Estimated by a model fitted to DFT

Sr2Si(001)/BeO(10-10) by estimated r2SCAN+rVV10 => work of separation 0.9 J/m^2
AgBr(100)/Pb2ZrTiO6(110) [perovskite (100)] by estimated r2SCAN+rVV10 => work of separation 0.9 J/m^2
CaCd2As2(0001)/Li2Te(111) by estimated r2SCAN+rVV10 => work of separation 0.9 J/m^2
P4/mbm Hf3Si2(110) on Pm-3m HfRu(100) by estimated r2SCAN+rVV10 => work of separation 5.5 J/m^2